Estimates, from a fitted model

# ML-estimated band gap [eV]; ML-estimated room-temperature thermal conductivity [W m⁻¹ K⁻¹]
tetragonal Cs2PdBr1.3Cl2.7 (P4/mmm) 1.9 0.82
Rb3Nd6S10Cl 2.8 1.15
cubic Cd4Nb2Br3 (Pa-3) 1.3 1.56
Cs2TaTlSe4 2.3 0.425
Sm3.84Nd0.16GaSbS9 2.2 0.71
H6Li2O6Pt 3.0 2.08
Si0.85Sn0.15 0.79 21.8
Dy2GeO4 3.6 2.37
InAs0.74Sb0.26 0.20 8.1
SnH5CI2.42Br0.58N2 1.7 1.08
As0.01OP0.99 4.7 5.4
Sr2YbTaO6 4.0 2.98
Yb0.75Y0.25N 1.8 5.7
Sc2Mo3S12 1.6 2.59
Ti0.8Ge0.2SnO3 2.2 2.46
Nd2VO7 2.8 2.49
KSn2As2.88P0.12O12 3.7 4.24
InSb2Te4Br 0.79 0.52
Sr2CdS3 3.1 1.63
Cs4K3Bi9S17 1.3 0.56
Zr1.8P0.06CuS4 1.2 1.82
In3O4 2.6 14.5
Sb2Te2.58Se0.42 0.32 1.02
CaVNO2 1.9 3.57